{"formula": "Tl2Cd5Se8", "sg": "#119", "xc": "ML-r2SCAN+rVV10", "effective mass of holes [m₀]": 0.81}
{"formula": "Rb2TaOCl5", "sg": "#107", "xc": "ML-r2SCAN+rVV10", "effective mass of holes [m₀]": 2.14}
{"formula": "Ba2Sb3AsSe8", "sg": "#1", "xc": "ML-r2SCAN+rVV10", "effective mass of holes [m₀]": 0.93}
{"formula": "K2LiAsBr6", "sg": "P21", "xc": "ML-r2SCAN+rVV10", "effective mass of holes [m₀]": 3.5}
{"formula": "Ba12Sr4Si7WO32", "sg": "#156", "xc": "ML-DFT-r2SCAN", "effective mass of holes [m₀]": 21.2}
{"formula": "BeAl4ZnPo3Se5", "sg": "#1", "xc": "ML-r2SCAN+rVV10", "effective mass of holes [m₀]": 0.82}
{"formula": "TiP4O12", "sg": "#4", "xc": "ML-r2SCAN+U", "effective mass of holes [m₀]": 13.3}
{"formula": "Ho3TaO7", "sg": "C2221", "xc": "ML-DFT-r2SCAN", "effective mass of holes [m₀]": 1.94}
{"formula": "K3Rb3U2O4F10", "sg": "#88", "xc": "ML-DFT-r2SCAN", "effective mass of holes [m₀]": 26.6}
{"formula": "CaH4Re2O10·2H2O", "sg": "C2/c", "xc": "ML-DFT-r2SCAN", "effective mass of holes [m₀]": 16.6}
{"formula": "PrYZrS5", "sg": "#62", "xc": "ML-DFT-r2SCAN", "effective mass of holes [m₀]": 0.67}
{"formula": "ZnC2O4N4H6", "sg": "Pc", "xc": "ML-r2SCAN+rVV10", "effective mass of holes [m₀]": 3.7}
{"formula": "LaAcO2Te", "sg": "#107", "xc": "ML-r2SCAN+rVV10", "effective mass of holes [m₀]": 0.65}
{"formula": "SrSnAsP", "sg": "#24", "xc": "ML-r2SCAN+rVV10", "effective mass of holes [m₀]": 0.41}
{"formula": "AgP8H16S4I", "sg": "I4", "xc": "ML-r2SCAN+rVV10", "effective mass of holes [m₀]": 5.1}
{"formula": "RbAl5CSe6", "sg": "#216", "xc": "ML-DFT-r2SCAN", "effective mass of holes [m₀]": 1.32}